Machine-learning estimates for possibly hypothetical materials:

ML-r2SCAN predicts that NdMoReO₈ (space group P2₁/c) (remark: without LO-TO splitting) has a top optical phonon of 1028 cm-1.
ML-r2SCAN predicts that Cs₇K₈RbF₂₄ (space group P2₁/c) (remark: without LO-TO splitting) has a top optical phonon of 435 cm-1.
ML-r2SCAN predicts that KMg₂V₄Si₈O₂₄ (space group C2/m) (remark: without LO-TO splitting) has a top optical phonon of 1117 cm-1.
ML-r2SCAN predicts that Li3SbS4 (space group Pmn21) (remark: without LO-TO splitting) has a top optical phonon of 420 cm-1.
ML-r2SCAN gives ZnSeO₃ (space group Pnma) (remark: without LO-TO splitting) a top optical phonon of 786 cm-1.
ML-r2SCAN predicts that La₂Ag₂O₂TeS (space group P4mm) (remark: without LO-TO splitting) has a top optical phonon of 433 cm-1.
ML-r2SCAN+U gives CuYO2 (space group P63/mmc) (remark: without LO-TO splitting) a top optical phonon of 725 cm-1.
ML-HSE06+D3 predicts that AsSeI (space group R3m) (remark: without LO-TO splitting) has a top optical phonon of 260 cm-1.
ML-r2SCAN+U gives AlNb₄Ge₃O₁₆ (space group Pmm2) (remark: without LO-TO splitting) a top optical phonon of 850 cm-1.
ML-r2SCAN0 gives Ca₂As₂O₇ (space group C2/c) (remark: without LO-TO splitting) a top optical phonon of 972 cm-1.
ML-r2SCAN gives Be₄Ti₃Ge₃O₁₆ (space group P1) (remark: without LO-TO splitting) a top optical phonon of 967 cm-1.
ML-r2SCAN gives La₄N₂Te₂S (space group C2/c) (remark: without LO-TO splitting) a top optical phonon of 545 cm-1.
ML-r2SCAN predicts that Zr₂Al₁₇ (space group R3̄m) (remark: without LO-TO splitting) has a top optical phonon of 394 cm-1.
ML-r2SCAN+rVV10 predicts that KSc₂InS₄ (space group P4̄) (remark: without LO-TO splitting) has a top optical phonon of 350 cm-1.
ML-HSEsol gives Ra₂PN₃ (space group Cmc2₁) (remark: without LO-TO splitting) a top optical phonon of 985 cm-1.
ML-HSE06 gives Ba6Ga5PSO15 (space group I4/mmm) (remark: without LO-TO splitting) a top optical phonon of 897 cm-1.